Estimates, from a fitted model

# ML-estimated θ_D [K]; ML-estimated formation enthalpy [eV/atom]; ML-estimated nanoindentation hardness [GPa]; ML-estimated volume modulus [GPa]; ML-estimated atomic volume [Å³ per atom]
GdVB4 is 746 -0.73 18.4 200 10.2
Ta0.96Cs0.04Cr1.23Te3 is 173 -0.44 2.60 44 25
SrSi2Rh is 345 -0.73 6.4 90 19.5
K0.475Cs0.475Ni1.86Se2 is 174 -0.64 1.96 33 22
Sb3Se is 196 -0.12 1.07 44 29
BaSnNi is 194 -0.50 2.86 44 28
R-3m Sn4.008Si0.292P2.628 is 250 -0.13 2.91 51 24
P6/mmm YB2Os3 is 366 -0.35 14.1 270 13.4
EuV2Ga20 is 271 -0.22 3.67 76 18.0
LaCaAsI0.98F0.02 is 209 -1.7 2.63 44 31
YIr2Sn is 257 -0.68 6.1 170 18.3
SrGa0.21Al0.79Ge is 276 -0.55 3.65 50 25
EuSiS3 is 271 -1.6 2.61 43 23
Au0.2Pd0.8Te2 is 205 -0.26 1.87 63 25
I-42d RbInTe2 is 136 -0.8 0.89 17 38
MgGa3 is 270 -0.12 2.40 55 18.6
Ba2AgGe3 is 234 -0.60 2.95 48 28
P-62m Al6CoTe2 is 324 -0.34 4.17 68 19.6
Rb4SnPt7Se12 is 144 -0.66 1.41 27 27
RbFeSe1.6S0.4 is 179 -0.9 1.17 23 29
CeNiAlN is 394 -1.1 8.6 130 15.2
Hf2Rh3Si4 is 369 -1.0 11.5 200 14.7
Ca6Cr2Ga6Ge3O24 is 386 -2.6 6.3 100 13.2
SrGa3 is 291 -0.42 3.45 51 23
RbCdP is 226 -0.46 2.10 32 28
La4GeSb2 is 206 -1.1 3.14 59 32
RbCr5Se8 is 253 -0.8 3.70 56 21
YBiSeSO is 224 -1.8 2.40 68 22
PrInNd2 is 166 -0.39 1.17 42 31
HoV2Te10 is 162 -0.48 1.59 34 29
P-62m TbTlNi is 212 -0.45 3.30 90 20
ZrFeP is 468 -1.1 10.7 170 14.1